Surrogate-model predictions

Q: What does ML-HSE06 hybrid DFT give for Bi on Ge's site next to interstitial Be in diamond-cubic Ge (space group Fd-3m)?
A: The pairing energy (positive if bound) for Fermi level at the valence band maximum is -0.33 eV.